Predictions of a model fitted to DFT for real and hypothetical materials.

Formula & Symmetry & System & Functional & Remark & Result \\
\hline
tetragonal NbAs (001)/cubic Cu$_3$TaS$_4$ (100) stack & - & - & ML-r²SCAN+rVV10 with HSE06 band edges & this method failed a lab check & n-SBH 1.13 eV \\
Mg$_3$ZnCdHg$_3$Se$_8$ (1 1 0) & No. 12 & - & ML-DFT (r2SCAN) & - & ionization potential (IP) 5.96 eV \\
In$_{0.5}$Al$_{0.1875}$Ga$_{0.3125}$As/Al$_{0.6875}$In$_{0.3125}$As heterojunction, (001) orientation, at the in-plane lattice constant of InP & - & - & ML-HSE06 with spin–orbit coupling & this method failed a lab check & electron barrier from the first layer into the second layer 0.61 eV \\
NaLuCd2Te4 & P-3m1 & - & ML-hybrid DFT (HSE06) & - & predicted bandgap energy 1.87 eV \\
Rb$_3$K$_3$Se$_2$S$_4$ & No. 174 & at 300 kelvin & ML-r²SCAN+rVV10 & - & k$_L$ (no isotope scattering) 0.72 W/(m·K) \\
Rb3ZrZn2SbSe4 & R3m & - & ML-r²SCAN and HSE06 & - & static dielectric constant κ 13.8 \\
a-Al$_{69}$C$_{12}$N$_{19}$ (at.%, density 2.881 g/cm³) & - & - & ML-r²SCAN+rVV10 & a learned potential made the glass & tensile modulus 209 GPa \\
Cr$_4$Ag$_3$Sn$_6$As$_4$ & No. 11 & - & ML-DFT (PBEsol) & - & resistivity ρ at 300 K 91 micro-ohm cm \\
LaBa$_5$Li$_4$ & No. 123 & - & ML-DFT (r2SCAN) & - & shear modulus μ 7.4 GPa \\
Sr$_3$Ti$_2$VO$_8$ (0001) & No. 164 & - & ML-r²SCAN+U+rVV10 & - & ionization potential (IP) 2.67 eV \\
BaZrO$_3$/BaSn$_{0.5}$Hf$_{0.5}$O$_3$ heterojunction, (001) orientation, at the in-plane lattice constant of Ba$_{0.5}$Pb$_{0.5}$Hf$_{0.5}$Ti$_{0.5}$O$_3$ & - & - & an ML model of a dielectric-dependent hybrid with spin–orbit coupling & this method failed a lab check & hole barrier from the first layer into the second layer 0.19 eV \\
Ag$_2$S$_3$ & No. 43 & F on the S site (F$_{\mathrm{S}}$) & an ML model of the study of a defect (r²SCAN+rVV10, against HSE06's band edges) & further charges may be stable & ΔH$_f$ of the defect at E$_F$ = E$_{VBM}$ + E$_g$/2 in its most favorable growth limit 0.59 eV \\